Machine-learning estimates, not calculations

{"formula": "fcc Cu(100)/orthorhombic NiGe(101) junction", "xc": "ML-r2SCAN+rVV10", "work of separation (WoS) [J/m2]": 3}